Estimates only: a machine-learned model predicted what each named method would give, and no value below is a calculation or measurement. Some random noise has been added.

Turning to sulfur on a host lattice site at the interface of Ge(110) with an overlayer of EuSi₂ (remark: an idealized interface), the estimated r2SCAN solute segregation energy (energy with the dopant at its preferred interface site less that with it in the semiconductor) amounts to -3.8 eV.
We report the estimated r2SCAN separation energy per unit area (after relaxation, impurity kept on the side that minimizes the energy) for calcium hexaboride-type YB₆(111) coated with K(110), with oxygen at a coverage of 4.25 ML at the boundary (remark: not checked against measurements) as 1.11 J/m².
Within the estimated HSE06 approximation, the interstitial trapping energy (energy before capture minus energy after, neutral charge states throughout) for the Sn4V complex in diamond-cubic Ge (Fd-3m, #227) with the ruthenium interstitial attached takes the value 2.0 eV.
What does estimated HSE06 give for the binding energy (positive if they attract) (between neutral defects) of a Mn interstitial defect paired with Be replacing B in zinc blende BN? 5.4 eV.
Applied to In(101) on Mo-terminated CuAl2-type Mo₂B(001) with 13.6 atoms of nitrogen per square nanometre where the two meet (remark: this method has passed no lab check, and failed one on pairs that react), estimated r2SCAN+rVV10 gives the relaxed separation work (lower of the values for leaving the impurity on the film or on the substrate) as 1.3 J/m².
Estimated r2SCAN predicts the solute segregation energy (energy with the dopant at its preferred interface site less that with it in the semiconductor) for an interface between Pt₃In and Si(110) containing bismuth at a site normally held by Si (remark: an idealized interface) to be -1.08 eV.
In estimated HSE06, the binding energy Eb (positive if bound) for neutral defects associated with Co on Si's site next to interstitial C in zinc-blende SiGe (F-43m, an ordered alloy) is 1.8 eV.
The pair binding energy (positive means attraction) for neutral defects obtained with estimated HSE06 for a pair made of a molybdenum interstitial and a molybdenum interstitial in diamond cubic Si is about 0.8 eV.
Next is the Na–H complex (Naᵢ–H_O) in A-lanthanum sesquioxide, where estimated HSE06 puts the binding energy (positive if they attract) (between neutral defects) at 2.7 eV.
In the estimated HSE06 description of the calcium–palladium complex (Ca_{B}–Pdᵢ) in h-boron nitride, the E_bind (neutral pair from neutral constituents, energy released on pairing) is 5.26 eV.
For the relaxed adhesion energy (work per area to split the interface, minimized over which surface keeps the impurity) of the interface between Ir(001) and ruthenium diboride-type RuB₂(110) containing sulfur at 11.4 atoms per nm² (remark: not checked against measurements), estimated r2SCAN yields 0.8 J/m².
Within the estimated r2SCAN+rVV10 approximation, the impurity-modified work of separation for Sn(100) in contact with Co2Si-type Ni₂Si(210) across an interface containing a sheet density of 9.7e14 boron atoms per cm² (remark: this method has passed no lab check, and failed one on pairs that react) takes the value 1.5 J/m².
Q: What is the estimated HSE06 binding energy of the added interstitial for interstitial nitrogen attached to the vacancy-centred Zn3V cluster in Si (remark: all defects neutral)? A: 3.5 eV.
The entry for Tl on SiGe(110) with an extra carbon atom between lattice sites at the interface (remark: an idealized interface) records the estimated r2SCAN dopant segregation energy as about -1.3 eV.
With exchange and correlation described by estimated r2SCAN, the work of separation after relaxation for Pb(001) in contact with lithium niobate-type LiNbO₃(112̄0) across an interface containing 7.3e14 chlorine atoms per square centimetre (remark: not checked against measurements) is about 0.4 J/m².
Estimated r2SCAN+rVV10 puts the impurity-modified work of separation for the Cd(0001)-on-TiO2-terminated cubic perovskite-type BaTiO₃(001) interface carrying 4.2 atoms of carbon per square nanometre (remark: this method failed a lab check: a work of adhesion's change between two substrates) at 0.9 J/m².
With exchange and correlation described by estimated HSE06, the binding energy (positive = bound) for neutral pair from neutral constituents for Br on Si's site next to interstitial Hf in zinc-blende SiGe (F-43m, an ordered alloy) is 2.25 eV.
